Q: What does ML-r2SCAN+rVV10 give for YScIn4O9 [P2/c]?
A: The density-of-states mass md* for holes is 6.6 m_0.

Q: What does ML-r2SCAN+U give for NaCo2TeO6 [R3]?
A: The fractional change in magnetic moment per fractional change in volume is 0.17.

Q: What does ML-r2SCAN+rVV10 give for Ag3In2TlSe6 [P-31m]?
A: The elastic constant C11 is 102 GPa.

Task: estimate the ML-r²SCAN result for Ru4FeC3 [I4/mcm].
Answer: absolute DOS spin polarization at EF 0.8 %

Task: estimate the ML-HSE06 result for CuNiSb2O7 [P1].
Answer: index of refraction 2.06

Q: What does ML-r²SCAN give for mercuric chromate [P-1] (for T = 300 K)?
A: The percentage share of four-phonon interactions in the scattering of heat-conducting phonons is 26.1.

Q: What does ML-r²SCAN give for Y2CoRuGa [Imm2]?
A: The atomization energy per atom is 4.85 eV/atom.

Task: estimate the ML-r2SCAN+U result for Sr4V4NiHg2O16 [P-4m2].
Answer: bulk modulus (K) 88 GPa

Q: What does ML-r²SCAN give for Ti5Sn2 [C2/m]?
A: The product of bulk resistivity and mean free path (ρ0λ) along the optimal axis is 24.6 ×10⁻¹⁶ Ω m².

Task: estimate the ML-r2SCAN+rVV10 result for Fm-3m Au(111) on Pnma SrTa2O6(101).
Answer: shortest nearest-neighbor distance across the interface 2.43 Å

Q: What does ML-r2SCAN+rVV10 give for YAgTeSe [Cmm2] (at 300 K)?
A: The polycrystalline lattice thermal conductivity (100 nm grain size) is 0.75 W/(m·K).

Task: estimate the ML-r2SCAN+U result for Ti(BF4)2 [C2/c].
Answer: elastic constant C13 10 GPa

Task: estimate the ML-r2SCAN+rVV10 result for Sc6BiSb2As3 [C2/m].
Answer: density of electronic states at εF 0.155 per eV per atom

Q: What does ML-r2SCAN+U give for LiLa2FeO6 [Pmna]?
A: The average phonon frequency ⟨ω⟩ is 333 cm^-1.

Task: estimate the ML-r²SCAN result for Fe3AgSn15 [I41/amd].
Answer: imaginary part of the dielectric function at 633 nm 35.2

Q: What does ML-r²SCAN give for La4NTe [C2/c]?
A: The volume is 31.3 Å^3/atom.

Task: estimate the ML-r²SCAN result for ErGa4Cu5Ag2 [I-42m].
Answer: density of states at the Fermi level with spin-orbit coupling 0.292 per eV per atom

Q: What does ML-r²SCAN give for TaVCSe2 [P3m1]?
A: The F_vib(50 K) is 50.2 meV/atom.

Task: estimate the ML-r²SCAN result for Sn2PTi6 [P-3m1].
Answer: abs. cross section per particle volume (small sphere in water, 400–700 nm) 15.4 μm²/μm³

Q: What does ML-r²SCAN give for Sr3SiC2O4 [P-1]?
A: The F_vib(100 K) is 69.9 meV/atom.

Task: estimate the ML-r²SCAN result for TlGa2N3 [Cmc21].
Answer: atomization energy per atom 3.79 eV/atom

Task: estimate the ML-HSE06 result for Pb3Ga3SbMn2O14 [P321].
Answer: n_max − n_min 0.046

Q: What does ML-HSE06 give for InO [Imm2]?
A: The n_max − n_min is 0.345.

Task: estimate the ML-r²SCAN result for MoMnZn3 [Cmcm].
Answer: ε2^inter(0.75 eV) 34.7